Learned estimates of DFT results for possibly hypothetical materials.

ML-r²SCAN with HSE06 band edges run on TaRh3 on BeTe(001) (remark: this method failed a lab check) finished: electron barrier = 2.11 eV
ML-r²SCAN with HSE06 band edges run on InAs(001) covered by Hf₂Ga₃ (remark: this method failed a lab check) finished: electron barrier = -0.39 eV
ML-r²SCAN with HSE06 band edges run on Si(110) covered by TiP (remark: this method failed a lab check) finished: electron barrier = 0.40 eV
ML-r²SCAN with HSE06 band edges run on GaN(0001) covered by Pt₇Cu (remark: this method failed a lab check) finished: electron barrier = 1.72 eV
ML-r²SCAN with HSE06 band edges run on IrSi on 6H-SiC(000-1) (remark: this method failed a lab check) finished: electron barrier = 1.35 eV
ML-r²SCAN with HSE06 band edges run on Ni3Sn4 on α-Ga2O3(11-20) (remark: this method failed a lab check) finished: electron barrier = 0.91 eV
ML-r²SCAN with HSE06 band edges run on Si(110) covered by TaSn₂ (remark: this method failed a lab check) finished: electron barrier = 0.53 eV
ML-r²SCAN with HSE06 band edges run on CdSe(0001) covered by Y₅Ge₃ (remark: this method failed a lab check) finished: electron barrier = -0.58 eV
ML-r²SCAN with HSE06 band edges run on Ge(111) covered by Sc₃FeC₄ (remark: this method failed a lab check) finished: electron barrier = 0.46 eV
ML-r²SCAN with HSE06 band edges run on MoIr3 on ZnO(0001) (remark: this method failed a lab check) finished: electron barrier = 0.76 eV
ML-r²SCAN with HSE06 band edges run on Fe3Si on β-Ga2O3(001) (remark: this method failed a lab check) finished: electron barrier = 0.52 eV
ML-r²SCAN with HSE06 band edges run on Ge(110) covered by NbB (remark: this method failed a lab check) finished: electron barrier = 0.51 eV
ML-r²SCAN with HSE06 band edges run on AlN(10-10) covered by NbIr₃ (remark: this method failed a lab check) finished: electron barrier = 3.02 eV
ML-r²SCAN with HSE06 band edges run on YIr2 on InP(110) (remark: this method failed a lab check) finished: electron barrier = 0.20 eV
ML-r²SCAN with HSE06 band edges run on TiZn3 on Cd2SeTe(001) (remark: this method failed a lab check) finished: electron barrier = -0.03 eV
ML-r²SCAN with HSE06 band edges run on ZnO(000-1) covered by HfSn (remark: this method failed a lab check) finished: electron barrier = 0.19 eV
ML-r²SCAN with HSE06 band edges run on 3C-SiC(001) covered by Ru₂Si (remark: this method failed a lab check) finished: electron barrier = 0.62 eV
ML-r²SCAN with HSE06 band edges run on ZnO(000-1) covered by ZrAl₃ (remark: this method failed a lab check) finished: electron barrier = -0.09 eV
ML-r²SCAN with HSE06 band edges run on GaN(0001) covered by Ti₃AlC₂ (remark: this method failed a lab check) finished: electron barrier = 1.28 eV
ML-r²SCAN with HSE06 band edges run on Cd₂SeTe(110) covered by CuAl (remark: this method failed a lab check) finished: electron barrier = -0.16 eV
ML-r²SCAN with HSE06 band edges run on β-Ga₂O₃(-201) covered by TiIr (remark: this method failed a lab check) finished: electron barrier = -0.13 eV
ML-r²SCAN with HSE06 band edges run on O-terminated diamond(001) covered by Pd₂B (remark: this method failed a lab check) finished: electron barrier = 2.85 eV
ML-r²SCAN with HSE06 band edges run on Ge(110) covered by HfRh (remark: this method failed a lab check) finished: electron barrier = 0.53 eV
ML-r²SCAN with HSE06 band edges run on diamond(001) covered by MgIr₂ (remark: this method failed a lab check) finished: electron barrier = 4.33 eV
ML-r²SCAN with HSE06 band edges run on GaN(0001) covered by ScNiSi (remark: this method failed a lab check) finished: electron barrier = 0.96 eV
ML-r²SCAN with HSE06 band edges run on La3S4 on 3C-SiC(001) (remark: this method failed a lab check) finished: electron barrier = 0.21 eV
ML-r²SCAN with HSE06 band edges run on AlN(10-10) covered by Nb₃Sb (remark: this method failed a lab check) finished: electron barrier = 2.57 eV
ML-r²SCAN with HSE06 band edges run on diamond(110) covered by CoAl (remark: this method failed a lab check) finished: electron barrier = 4.20 eV
ML-r²SCAN with HSE06 band edges run on CoAl on Ga2AsSb(110) (remark: this method failed a lab check) finished: electron barrier = 0.06 eV
ML-r²SCAN with HSE06 band edges run on CaAl2 on GaN(000-1) (remark: this method failed a lab check) finished: electron barrier = 0.30 eV
ML-r²SCAN with HSE06 band edges run on PtAl2 on GaP(001) (remark: this method failed a lab check) finished: electron barrier = 1.29 eV
ML-r²SCAN with HSE06 band edges run on ZnSe(001) covered by CuTe (remark: this method failed a lab check) finished: electron barrier = 1.56 eV